| Crystal | Space group | Method | Result |
|---|---|---|---|
| Zr3Sn2Ge5Pd4Rh2 | P4/mmm | ML-r2SCAN | lowest plasma frequency 2.01 eV |
| triclinic RuSn2ZrSe2O6F12 | P1 | ML-r2SCAN+rVV10 shifted to the HSE06 gap | refractive index at long wavelengths 1.69 |